Predictions of a model fitted to DFT for known or invented materials (not first-principles results).

We ran ML-r2SCAN+rVV10 on a NiAl(110)/Ta-terminated tungsten carbide-type TaN(10−12) stack (remark: this method failed a lab check) and found that its interface separation energy is 3.49 J m⁻². When Cu(001) on Ti-ended TiB2(0001) (aluminium diboride structure) is calculated with ML-r2SCAN+rVV10 (remark: this method failed a lab check), the interface separation energy is 4.44 J m⁻². When a Ni(001)/Si-terminated Mo3Si(110) stack is calculated with ML-r2SCAN+rVV10 (remark: this method failed a lab check), the interface separation energy is 4.33 J m⁻². When a Sn(100)/La-terminated La2SiO5(010) stack is calculated with ML-r2SCAN+rVV10 (remark: this method failed a lab check), the interface separation energy is 0.60 J m⁻².